Q: What does ML-DFT (r2SCAN) give for the (103) surface of Rh5Ir6Cu (space group Immm)?
A: The workfunction is 5.09 eV.

Q: What does ML-DFT (PBEsol) give for TlCo (331) (space group No. 225)?
A: The workfunction is 3.88 eV.

Q: What does ML-r²SCAN+rVV10 give for Li3Ca3In8 (100) (space group No. 71)?
A: The workfunction is 3.83 eV.

Q: What does ML-DFT (r2SCAN) give for Ni12IrPt3O2 (10-2) (space group No. 11)?
A: The workfunction is 5.01 eV.

Q: What does ML-DFT (PBEsol) give for Ag3TeSe4 (20-1) (space group No. 12)?
A: The workfunction is 5.01 eV.

Q: What does ML-DFT (r2SCAN) give for Sc5Ge4 (101) (space group No. 92)?
A: The workfunction is 4.15 eV.

Task: estimate the ML-DFT (r2SCAN) result for TcCo2In4 (221) (space group No. 123).
Answer: workfunction 4.26 eV

Task: estimate the ML-DFT (r2SCAN) result for Hf4SnN2 (100) (space group No. 63).
Answer: workfunction 3.48 eV

Task: estimate the ML-DFT (r2SCAN) result for La2Al6Fe34Ni27 (22-1) (space group No. 11).
Answer: workfunction 4.18 eV

Task: estimate the ML-DFT (r2SCAN) result for LaSi3 (10-14) (space group No. 166).
Answer: workfunction 3.73 eV

Q: What does ML-DFT (r2SCAN) give for the (210) surface of LuMgNi4 (space group F-43m)?
A: The workfunction is 3.97 eV.

Task: estimate the ML-DFT (r2SCAN) result for Zr2VAl (001) (space group No. 63).
Answer: workfunction 4.13 eV